Predictions of a model fitted to DFT for materials that may not exist (not calculations):

We ran ML-r²SCAN on CaFe5CoGe3 (space group I4/m, #87) and found that its worst-axis resistivity scaling figure of merit ρ_0 × λ is 23.7 ×10⁻¹⁶ Ω m².

When SrCrTaO6 (space group P4/mbm) is calculated with ML-r²SCAN, the estimated minimum direct band gap with spin-orbit coupling is 0.49 eV.

When Hf4MnCu3Bi3Ru (space group P-62m) is calculated with ML-r2SCAN+rVV10, the reflectivity (550 nm) is 50.2 %.

We ran ML-r²SCAN on Ca2ScS7Ge3 (space group R-3m, #166) and found that its density is 3.20 g/cm3.